## orthorhombic K2PdI2Cl2 (space group Cmmm)
ML-r2SCAN + spin-orbit coupling results
VB spin splitting: 0.00 meV